Estimates from a network trained on simulations for possibly hypothetical materials.

formula, theory, remark, formation energy E_f [eV atom⁻¹]
non-crystalline ZrO2-TiO2-Y2O3-SiO2 (molar ratio 53.3:24.4:11.1:11.1), ML-r²SCAN+rVV10, a learned potential made the glass, -3.58
non-crystalline La2O3-SiO2-Al2O3 (molar ratio 28.6:49.6:21.8), ML-r²SCAN+rVV10, a learned potential made the glass, -3.39